* Hf3V10IrRuW (space group No. 119): ML-DFT-r2SCAN size of the spin polarisation at Fermi level 3.2 %
* Ta4AlV4NiC4 (space group No. 129): ML-DFT-r2SCAN size of the spin polarisation at Fermi level 0.5 %